Values estimated by a neural network for possibly hypothetical materials (not first-principles results):

With ML-DFT-r2SCAN, we obtain for ClGa₁₂H₁₂Rb₃ (R-3m, #166) an εs of 9.9. With ML-HSE06 + SOC, we obtain for an In₀.₃₁₂₅Ga₀.₆₈₇₅Sb/CdS₀.₅₆₂₅Se₀.₄₃₇₅ heterostructure on a (001) In₀.₁₈₇₅Ga₀.₈₁₂₅Sb substrate (remark: this method failed a lab check) a CBM of CdS₀.₅₆₂₅Se₀.₄₃₇₅ relative to In₀.₃₁₂₅Ga₀.₆₈₇₅Sb of -0.38 eV. With ML-DFT-r2SCAN, we obtain for H solute in Cu at 550 K a free energy of solute segregation to grain boundaries of -0.21 eV. With ML-DFT-r2SCAN, we obtain for a (111)-oriented AlAuFe₂ surface (Fm-3m, #225) an electron work function of 4.43 eV. Calculations on the Pt₃Cr/amorphous alumina interface with ML-DFT-r2SCAN (remark: a learned potential made the glass; this method failed a lab check) yield a gate electrode EWF of 5.07 eV. Calculations on SmRh(110) [Pm-3m]/yttrium orthovanadate (100) [I4₁/amd] with ML-r2SCAN+rVV10 with HSE06 band edges (remark: this method failed a lab check; 4f levels left out) yield a φBn of 0.31 eV. With ML-DFT-r2SCAN, we obtain for Bi₂S₄Ti (C2/m, #12) an E_form of -0.78 eV atom⁻¹. With ML-r2SCAN+rVV10 with HSE06 band edges, we obtain for molybdenum(110) deposited on X1 oxyorthosilicate-type lanthanum oxyorthosilicate (−101) a φBn of 2.23 eV. Calculations on AsIn₆N₅ (C2, #5) with ML-DFT-r2SCAN yield a G of 47.9 GPa. Calculations on LuMg(110) [Pm-3m]/barium hexafluorostannate (10-10) [R-3] with ML-r2SCAN+rVV10 with HSE06 band edges (remark: this method failed a lab check) yield a φBn of 0.51 eV. With ML-PBE0, we obtain for Ti(SeO3)2 (Pa-3) an estimated VBM–CBM gap of 5.00 eV. With ML-DFT-HSE06, we obtain for AlCl₄Hg₂La (P1, #1) an estimated VBM–CBM gap of 0.92 eV.